Machine-learning estimates, not calculations

{"compound": "θ-Al2O3", "space_group": "C2/m", "system": "C on O's site next to interstitial Li", "method": "ML-DFT-HSE06", "remark": "shallow levels aren't counted", "E(3+/1+) - E_VBM [eV]": 1.71}
{"compound": "monoclinic ZrO2", "space_group": "P21/c", "system": "Ti on Zr's site next to interstitial vanadium (V, which isn't a vacancy)", "method": "ML-DFT-HSE06", "remark": "shallow levels aren't counted", "E(2+/1+) - E_VBM [eV]": 2.99}